Surrogate-model predictions

compound & space group & case & functional & result \\
\hline
c-BN & - & (O_i–Be_B) defect complex & ML-HSE06 & binding energy Eb (Be_B⁻ + O_i⁰ + h⁺ -> (Be_B–O_i)⁰, energy released on pairing) 0.86 eV \\
baddeleyite-type HfO2 & - & (La_Hf–B_Hf) defect complex & surrogate HSE06 & binding energy Eb (B_Hf⁰ + La_Hf⁻ -> (B_Hf–La_Hf)⁻, energy released on pairing) 1.27 eV \\
zinc-blende InP & F-43m, cubic & (Cr_i–P_In) defect complex & ML-HSE06 & binding energy Eb (P_In⁰ + Cr_i⁰ -> (P_In–Cr_i)⁰, energy released on pairing) 1.21 eV \\
B1 MgO & - & (Ca_Mg–Be_Mg) defect complex & surrogate HSE06 & binding energy Eb (Be_Mg⁰ + Ca_Mg⁰ -> (Be_Mg–Ca_Mg)⁰, energy released on pairing) 0.29 eV \\
zinc-blende SiGe & - & (H_i–C_i) defect complex, an ordered alloy & ML-estimated HSE06 & binding energy Eb (Fermi level at the conduction band minimum, energy released on pairing) 1.34 eV \\
diamond cubic Si & - & (Fe_i–Fe_i) defect complex & ML-estimated HSE06 & binding energy Eb (Fe_i⁺ + Fe_i⁺ -> (Fe_i–Fe_i)²⁺, energy released on pairing) 0 eV \\
wurtzite GaN & P63mc & vacancy of Ga next to a vacancy of Ga & surrogate HSE06 & binding energy Eb (v_Ga⁰ + v_Ga⁺ -> (v_Ga–v_Ga)⁺, energy released on pairing) 1 eV \\
wurtzite ZnO & P63mc, hexagonal & (Ti_Zn–Li_Zn) defect complex & ML-estimated HSE06 & binding energy Eb (Li_Zn⁻ + Ti_Zn²⁺ -> (Li_Zn–Ti_Zn)⁺, energy released on pairing) 1.12 eV \\
alpha-Al2O3 & - & (Ti_Al–Li_Al) defect complex & surrogate HSE06 & binding energy Eb (Li_Al²⁻ + Ti_Al⁺ -> (Li_Al–Ti_Al)⁻, energy released on pairing) 1.31 eV \\
rutile GeO2 & P42/mnm & C on Ge's site next to F on O's site & surrogate HSE06 & binding energy Eb (C_Ge⁰ + F_O⁺ -> (C_Ge–F_O)⁺, energy released on pairing) 0.91 eV \\
4H-SiC & - & (Sb_Si–Ga_Si) defect complex & estimated HSE06 & binding energy Eb (Ga_Si⁻ + Sb_Si⁺ -> (Ga_Si–Sb_Si)⁰, energy released on pairing) 0.42 eV \\
2H-MoS2 & - & (Be_i–N_S) defect complex & surrogate HSE06 & binding energy Eb (neutral pair from neutral constituents, energy released on pairing) 2.67 eV \\
hexagonal La2O3 & - & (C_La–Be_La) defect complex & ML-predicted HSE06 & binding energy Eb (Be_La⁻ + C_La⁵⁻ -> (Be_La–C_La)⁶⁻, energy released on pairing) -0.02 eV \\
C & Fd-3m & interstitial C next to interstitial F & ML-estimated HSE06 & binding energy Eb (C_i⁺ + F_i⁻ + h⁺ -> (C_i–F_i)⁺, energy released on pairing) 3.06 eV \\
wurtzite AlN & P63mc & Mn on Al's site next to interstitial Al & surrogate HSE06 & binding energy Eb (neutral pair from neutral constituents, energy released on pairing) 4.64 eV \\
GaSb-I & - & (Li_i–Cl_Sb) defect complex & estimated HSE06 & binding energy Eb (Cl_Sb⁰ + Li_i⁺ + 2 e⁻ -> (Cl_Sb–Li_i)⁻, energy released on pairing) 0.51 eV \\